Neural-network predictions (not first-principles results):

With ML-r²SCAN, we obtain for La3In2 [#71] an elastic constant C44 of 22.0 GPa.
With ML-r²SCAN, we obtain for CrIn2Cu2Ni [#225] an elastic constant C44 of 60.0 GPa.
With ML-r2SCAN+rVV10, we obtain for BiSeBr (bismuth selenobromide) [#62] an elastic constant C44 of 12.3 GPa.
Calculations on TaNbSe [#148] with ML-r²SCAN yield an elastic constant C44 of 39.1 GPa.